formula  symmetry  case  method  result
monoclinic Sr₇Mn₃Pt₃Rh  Cm  (0 1 0) facet  ML-RPBE  E_ads of CH₃ (RPBE) 0.41 eV
KIn(SH)4  I-4  (110) surface  an ML model of the study of adsorption in HSE06+D4 (starting from r2SCAN+rVV10's structures)  ΔE_ads(CO) at the HSE06-D4 level -0.32 eV
NbB2  P6/mmm  (10-11) surface  ML-RPBE  E_ads of OH (RPBE) -0.49 eV
La16Mn3Co3N16  Cm  (001) surface  an ML model of the study of adsorption in HSE06 (starting from r2SCAN's structures)  S adsorption energy (HSE06) -2.62 eV
orthorhombic Hf₂Zr₃Al₃  Immm  (0 0 1) facet  an ML model of the study of adsorption in HSE06+D4 (starting from r2SCAN's structures)  ΔE_ads(OH) at the HSE06-D4 level -2.17 eV
monoclinic La₄Ta₆W₆Ge₂C₉  C2/m  (2 0 -3) facet  an ML model of the study of adsorption in HSE06 (starting from r2SCAN's structures)  C adsorption energy (HSE06) 1.39 eV
orthorhombic Ta₈Sb₇As₂  Pmmn  (1 0 2) facet  an ML model of the study of adsorption in HSE06 (starting from r2SCAN's structures)  CO adsorption energy (HSE06) -1.93 eV
monoclinic Y₂Ni  C2/m  (0 0 1) facet  ML-DFT-r2SCAN  ΔE_ads(CH₃) at the r²SCAN level -0.21 eV
monoclinic Pb₂Bi₂₅ScAsSe₂₇  Cm  (0 0 1) facet  ML-RPBE  E_ads(O) from RPBE 0.87 eV
hexagonal Ru  P6₃/mmc  (0001) facet  ML-RPBE  E_ads of CO (RPBE) -1.70 eV
orthorhombic Hf₁₂PtTi₃  Pmmm  (0 0 1) facet  an ML model of the study of adsorption in HSE06 (starting from r2SCAN's structures)  H₂O adsorption energy (HSE06) -1.00 eV
Fe14CoIr  Cmmm  (100) surface  ML-RPBE  E_ads(H) from RPBE -0.61 eV
tetragonal V₅Ru₄Rh  P4/mmm  (1 0 1) facet  an ML model of the study of adsorption in HSE06+D4 (starting from r2SCAN's structures)  H* adsorption energy ΔE_ads (hybrid DFT, HSE06+D4) -1.05 eV
orthorhombic Ta₂NiS₆  Cmc2₁  (0 1 0) facet  ML-RPBE  E_ads(H) from RPBE 0.33 eV
tetragonal NdBeIrSi₂  I-4m2  (0 0 1) facet  an ML model of the study of adsorption in HSE06+D4 (starting from r2SCAN's structures)  ΔE_ads(CO) at the HSE06-D4 level -1.75 eV
rhombohedral Ho₂TeSe₂  R-3m  (10-10) facet  ML-DFT-r2SCAN  H adsorption energy (r2SCAN) 0.76 eV